At the ML-r²SCAN level, Ag5Ga3 in P-4m2 shows a Pugh's ratio B/G of 4.09.

At the ML-r²SCAN level, Ba2C in P4/mmm shows a Pugh's ratio B/G of 2.10.

At the ML-r2SCAN+rVV10 level, InCl3 in C2/m shows a Pugh's ratio B/G of 1.80.

At the ML-r²SCAN level, Li15PrNbGe12 in P63/mmc shows a Pugh's ratio B/G of 1.29.

At the ML-r²SCAN level, V12Rh3Ir in Pmmm shows a Pugh's ratio B/G of 2.19.

According to ML-r²SCAN, Sr6PuO8 in P-4 has a Pugh's ratio B/G of 1.85.

According to ML-r²SCAN, Hf8MnRh3 in P4/mmm has a Pugh's ratio B/G of 2.25.

According to ML-r²SCAN, Pd2Ge3 in P63/mmc has a Pugh's ratio B/G of 4.17.

At the ML-r²SCAN level, ScCuGeAl in P4/nmm shows a Pugh's ratio B/G of 1.64.

At the ML-r²SCAN level, La4AgRh3 in Pmm2 shows a Pugh's ratio B/G of 4.29.

According to ML-r²SCAN, ScHfZr2Ga2 in P-6m2 has a Pugh's ratio B/G of 1.92.

According to ML-r²SCAN, Sm4MgGa6Al6 in Im-3m has a Pugh's ratio B/G of 1.73.